Estimated by a model fitted to DFT

- DyH2(111)/AlSb(110): estimated r2SCAN+rVV10 (remark: this method failed a lab check: work of separation) work of interfacial separation 1.14 J m⁻²
- PdSb2(110)/Cu3Au(110): estimated r2SCAN+rVV10 work of interfacial separation 2.23 J m⁻²
- I4/mmm Pt2Si(112) on Fm-3m LuS(100): estimated r2SCAN+rVV10 work of interfacial separation 2.73 J m⁻²
- InSb(100)/AlTaO4(010): estimated r2SCAN+rVV10 work of interfacial separation 0.71 J m⁻²
- Pnma YCuS2(100) on P63/m Ba4Ta2O9(10-10): estimated r2SCAN+rVV10 work of interfacial separation 0.84 J m⁻²
- YPt2(111)/CrB4(001): estimated r2SCAN+rVV10 work of interfacial separation 3.88 J m⁻²
- Ta2GaC(0001)/YbSi2(11-20): estimated r2SCAN+rVV10 work of interfacial separation 3.43 J m⁻²
- Ni3Ge(100)/Na(110): estimated r2SCAN+rVV10 work of interfacial separation 1.64 J m⁻²
- PtSn(10-10)/Nb2Se9(001): estimated r2SCAN+rVV10 (remark: this method failed a lab check: work of separation) work of interfacial separation 0.51 J m⁻²
- I4/mmm WSi2(110) on R-3m AgInO2(01-12): estimated r2SCAN+rVV10 (remark: this method failed a lab check: work of separation) work of interfacial separation 1.81 J m⁻²
- Al(001)/Nb2C(01−11) (anti-CdI2 type): estimated r2SCAN+rVV10 (remark: this method has passed no lab check, and failed one on pairs that react) work of separation (WoS) 3.16 J m⁻²
- GdVO4(100)/LuNbO4(22-1): estimated r2SCAN+rVV10 work of interfacial separation 1.33 J m⁻²